Machine-learning estimates, not calculations

{"formula": "SiGe", "sg": "F-43m", "case": "vanadium migration by the interstitial mechanism, ordered zinc-blende, charge 0", "xc": "ML-DFT-r2SCAN", "migration barrier [eV]": 1.44}
{"formula": "SiC", "case": "W_C with a neighbouring V_C in charge state +2, 3C", "xc": "estimated r2SCAN", "migration barrier [eV]": 5.58}
{"formula": "La2O3", "sg": "P-3m1", "case": "+1 state of Ta interstitial, hexagonal", "xc": "surrogate r2SCAN", "migration energy [eV]": 1.57}
{"formula": "Al2O3", "case": "+3 state of Ni interstitial, corundum", "xc": "surrogate r2SCAN", "activation energy for migration [eV]": 3.42}
{"formula": "AlN", "sg": "P63mc", "case": "barium hopping via vacancies, wurtzite, on Al's site, paired with a vacancy of Al, charge -4", "xc": "ML-predicted r2SCAN", "hopping barrier for long-range diffusion [eV]": 3.08}
{"formula": "ZrO2", "sg": "P42/nmc", "case": "interstitial Hf diffusion, tetragonal, charge +2", "xc": "estimated r2SCAN", "activation energy for migration [eV]": 2.25}
{"formula": "HfSiO4", "case": "P interstitial in the +1 charge state, zircon-type", "xc": "estimated r2SCAN", "rate-limiting migration barrier [eV]": 1.08}
{"formula": "Y3Al5O12", "sg": "Ia-3d", "case": "interstitial Br diffusion, garnet, charge +1", "xc": "surrogate r2SCAN", "energy barrier for diffusion (excluding formation) [eV]": 1.09}
{"formula": "ZnO", "sg": "P63mc", "case": "Mo_int, q = +6, wurtzite", "xc": "estimated r2SCAN", "hopping barrier for long-range diffusion [eV]": 1.74}
{"formula": "quartz-type GeO2", "case": "Pd in interstitial configuration [+1]", "xc": "ML-estimated r2SCAN", "hopping barrier for long-range diffusion [eV]": 0.39}
{"formula": "zincblende boron arsenide", "case": "diffusion of interstitial vanadium, q = +4", "xc": "estimated DFT (r2SCAN)", "migration barrier [eV]": 2.48}
{"formula": "HfO2", "sg": "Pca21", "case": "Fe interstitial, q = 0, polar orthorhombic", "xc": "ML-HSE06", "diffusion barrier [eV]": 1.45}
{"formula": "C", "sg": "Fd-3m", "case": "Sb_C–V_C pair with charge -2, diamond-cubic", "xc": "estimated r2SCAN", "rate-limiting migration barrier [eV]": 9.12}
{"formula": "AlAs", "sg": "F-43m", "case": "interstitial S atoms in charge state 0, zinc-blende", "xc": "ML-estimated r2SCAN", "energy barrier for diffusion (excluding formation) [eV]": 1.07}
{"formula": "TiSi2", "sg": "Fddd", "case": "vacancy-mediated Mg diffusion, C54, on Ti's site, paired with a vacancy of Ti", "xc": "ML-predicted r2SCAN", "rate-limiting migration barrier [eV]": 3.87}
{"formula": "NiSi2", "sg": "Fm-3m", "case": "As migration by the vacancy mechanism, fluorite-type, on Ni's site, paired with a vacancy of Ni", "xc": "ML-estimated r2SCAN", "kinetic barrier to long-range diffusion [eV]": 3.06}